According to ML-DFT (r2SCAN), W3La on top of a-Al2O3 (remark: a learned potential made the glass) has an unrelaxed work of separation of 2.3 J/m^2.
At the ML-DFT (r2SCAN) level, NbY on top of a-HfO2 (remark: a learned potential made the glass) shows an unrelaxed work of separation of 3.5 J/m^2.
At the ML-DFT (r2SCAN) level, CaSi on top of a-ZrO2, interfacial oxygen 2 nm⁻² (remark: a learned potential made the glass) shows an unrelaxed work of separation of 3.1 J/m^2.
According to ML-DFT (r2SCAN), SbMg on amorphous ZrO2 with 4.5 O/nm² between them (remark: a learned potential made the glass) has an unrelaxed work of separation of 3.3 J/m^2.
According to ML-DFT (r2SCAN), AuPd on top of a-HfO2, interfacial oxygen 7 nm⁻² (remark: a learned potential made the glass) has an unrelaxed work of separation of 2.4 J/m^2.
According to ML-DFT (r2SCAN), Ir3Zr on top of a-SiO2 (remark: a learned potential made the glass) has an unrelaxed work of separation of 1.4 J/m^2.
According to ML-DFT (r2SCAN), Zr3Ga on top of a-HfO2 (remark: a learned potential made the glass) has an unrelaxed work of separation of 3.2 J/m^2.
At the ML-DFT (r2SCAN) level, Ru3Ca on amorphous SiO2 (remark: a learned potential made the glass) shows an unrelaxed work of separation of 1.8 J/m^2.
At the ML-DFT (r2SCAN) level, largely disordered WY on top of a-ZrO2, interfacial oxygen 4.5 nm⁻² (remark: a learned potential made the glass) shows an unrelaxed work of separation of 4.4 J/m^2.
At the ML-DFT (r2SCAN) level, crystalline HfW on top of a-Al2O3, interfacial oxygen 4.5 nm⁻² (remark: a learned potential made the glass) shows an unrelaxed work of separation of 2.9 J/m^2.
According to ML-DFT (r2SCAN), LaTa on amorphous SiO2 (remark: a learned potential made the glass) has an unrelaxed work of separation of 2.3 J/m^2.
At the ML-DFT (r2SCAN) level, largely disordered BeTa on amorphous HfO2 with 2 O/nm² between them (remark: a learned potential made the glass) shows an unrelaxed work of separation of 3.6 J/m^2.
According to ML-DFT (r2SCAN), RhZr on top of a-HfO2 (remark: a learned potential made the glass) has an unrelaxed work of separation of 3.2 J/m^2.
At the ML-DFT (r2SCAN) level, crystalline Mo3ScN4 on top of a-ZrO2, interfacial oxygen 2 nm⁻² (remark: a learned potential made the glass) shows an unrelaxed work of separation of 3.7 J/m^2.
At the ML-DFT (r2SCAN) level, Ta3Ru on top of a-HfO2, interfacial oxygen 2 nm⁻² (remark: a learned potential made the glass) shows an unrelaxed work of separation of 3.4 J/m^2.
According to ML-DFT (r2SCAN), largely disordered BeLu on amorphous HfO2 (remark: a learned potential made the glass) has an unrelaxed work of separation of 4.3 J/m^2.
At the ML-DFT (r2SCAN) level, crystalline Hf3TaC4 on amorphous HfO2 with 7 O/nm² between them (remark: a learned potential made the glass) shows an unrelaxed work of separation of 2.7 J/m^2.
According to ML-DFT (r2SCAN), Re3Fe on amorphous Al2O3 (remark: a learned potential made the glass) has an unrelaxed work of separation of 2.2 J/m^2.
According to ML-DFT (r2SCAN), Al3Si on top of a-SiO2 (remark: a learned potential made the glass) has an unrelaxed work of separation of 1.0 J/m^2.
According to ML-DFT (r2SCAN), crystalline Nb3Ru on amorphous Al2O3 with 7 O/nm² between them (remark: a learned potential made the glass) has an unrelaxed work of separation of 2.1 J/m^2.
At the ML-DFT (r2SCAN) level, crystalline Ir3Cu on amorphous Al2O3 (remark: a learned potential made the glass) shows an unrelaxed work of separation of 1.2 J/m^2.
At the ML-DFT (r2SCAN) level, largely disordered Y3Ru on top of a-Al2O3, interfacial oxygen 4.5 nm⁻² (remark: a learned potential made the glass) shows an unrelaxed work of separation of 3.6 J/m^2.
According to ML-DFT (r2SCAN), Pd3Co on amorphous ZrO2 (remark: a learned potential made the glass) has an unrelaxed work of separation of 1.3 J/m^2.
At the ML-DFT (r2SCAN) level, crystalline Mo3YN4 on top of a-HfO2, interfacial oxygen 4.5 nm⁻² (remark: a learned potential made the glass) shows an unrelaxed work of separation of 4.0 J/m^2.
According to ML-DFT (r2SCAN), crystalline WN on top of a-ZrO2, interfacial oxygen 4.5 nm⁻² (remark: a learned potential made the glass) has an unrelaxed work of separation of 4.2 J/m^2.
According to ML-DFT (r2SCAN), Sc3Au on amorphous HfO2 (remark: a learned potential made the glass) has an unrelaxed work of separation of 3.9 J/m^2.
At the ML-DFT (r2SCAN) level, NbTl on top of a-HfSiO4 (remark: a learned potential made the glass) shows an unrelaxed work of separation of 0.3 J/m^2.
According to ML-DFT (r2SCAN), crystalline TaWN2 on top of a-HfO2 (remark: a learned potential made the glass) has an unrelaxed work of separation of 1.4 J/m^2.
At the ML-DFT (r2SCAN) level, crystalline Cu on top of a-ZrO2 (remark: a learned potential made the glass) shows an unrelaxed work of separation of 0.8 J/m^2.
According to ML-DFT (r2SCAN), Ir3Ag on top of a-HfSiO4 (remark: a learned potential made the glass) has an unrelaxed work of separation of 0.7 J/m^2.
According to ML-DFT (r2SCAN), crystalline TiZrC2 on top of a-HfSiO4, interfacial oxygen 2 nm⁻² (remark: a learned potential made the glass) has an unrelaxed work of separation of 2.6 J/m^2.
According to ML-DFT (r2SCAN), Ni3Ba on amorphous Al2O3 (remark: a learned potential made the glass) has an unrelaxed work of separation of 1.5 J/m^2.